Task: estimate the ML-HSE06 + spin-orbit coupling result for the CdS–GaPSb (87.5% Sb) heterointerface on a (001) GaAs0.5P0.5 substrate (remark: this method failed a lab check).
Answer: CBO (GaP0.125Sb0.875 − CdS) 0.6 eV

Q: What does ML-HSE06 + spin-orbit coupling give for the SiGe (65.625% Ge)–AlPSb (6.25% Sb) heterointerface on a (001) GaP substrate (remark: this method failed a lab check)?
A: The CBO (AlP0.9375Sb0.0625 − Si0.34375Ge0.65625) is -0.4 eV.

Q: What does ML-HSE06 + spin-orbit coupling give for the AlAs–ZnSeTe (18.75% Te) heterointerface on a (001) InP substrate (remark: this method failed a lab check)?
A: The CBO (ZnSe0.8125Te0.1875 − AlAs) is -0.1 eV.

Task: estimate the ML-HSE06 + spin-orbit coupling result for AlAs0.875Sb0.125/In0.0625Al0.4375Ga0.5As on Ge(110) (remark: this method failed a lab check).
Answer: CBO (In0.0625Al0.4375Ga0.5As − AlAs0.875Sb0.125) 0.3 eV

Q: What does ML-HSE06 + spin-orbit coupling give for In0.875Ga0.125P/Al0.25Ga0.75As on GaAs(001) (remark: this method failed a lab check)?
A: The CBO (Al0.25Ga0.75As − In0.875Ga0.125P) is 0.3 eV.

Q: What does ML-HSE06 + spin-orbit coupling give for the In0.1875Al0.0625Ga0.75As–InGaAs (31.25% In) heterointerface on a (110) InP substrate (remark: this method failed a lab check)?
A: The CBO (In0.3125Ga0.6875As − In0.1875Al0.0625Ga0.75As) is -0.1 eV.

Q: What does ML-HSE06 + spin-orbit coupling give for Hg0.5Cd0.5S/In0.5625Al0.125Ga0.3125As on InP(001) (remark: this method failed a lab check)?
A: The CBO (In0.5625Al0.125Ga0.3125As − Hg0.5Cd0.5S) is 0.5 eV.

Q: What does ML-HSE06 + spin-orbit coupling give for the InGaSb (75% In)–InSb heterointerface on a (110) InSb substrate (remark: this method failed a lab check)?
A: The CBO (InSb − In0.75Ga0.25Sb) is 0.2 eV.